Estimated by a model fitted to DFT

formula	functional	remark	work of separation [J/m²]
film of Co (0001) on LaScO3 (010)	estimated r²SCAN+rVV10	this method failed a lab check: a work of adhesion's change between two substrates	1.3
P6_3mc AlN (0001)B with a Fm-3m Pb (111) overlayer	estimated r²SCAN+rVV10	this method failed a lab check: work of separation	1.4
P42/n Zr3Ge(100) on P4/mmm CoPt(001)	estimated r²SCAN+rVV10	-	4.5
film of Cd (0001) on polar orthorhombic hafnia-structured ZrO2 (210)	estimated r²SCAN+rVV10	this method failed a lab check: a work of adhesion's change between two substrates	0.7
P6_3/mmc PtSb (10-10) with a P6_3/mcm Hf5Al3N (10-10) overlayer	estimated r²SCAN+rVV10	-	2.7
P4/nmm PbClF (001) with a Pm-3m CoAl (110) overlayer	estimated r²SCAN+rVV10	this method failed a lab check: work of separation	0.5
I4/mmm Sr4As2O(101) on Fm-3m BaF2(111)	estimated r²SCAN+rVV10	-	0.6
Pm-3m Ni3Si (111) with an I4/mcm Ta2Si (112) overlayer	estimated r²SCAN+rVV10	-	4.6
R-3 SbI3 (10-11) with a P4/mmm TaRu (101) overlayer	estimated r²SCAN+rVV10	this method failed a lab check: work of separation	2
film of Ga (010) on Ta2C (01−12)	estimated r²SCAN+rVV10	this method has passed no lab check, and failed one on pairs that react	3.5
Cmcm YGe (010) with a Pm-3m PdCu3 (100) overlayer	estimated r²SCAN+rVV10	-	2.8
film of W (110) on YAlO3 (100)	estimated r²SCAN+rVV10	this method failed a lab check: a work of adhesion's change between two substrates	1.8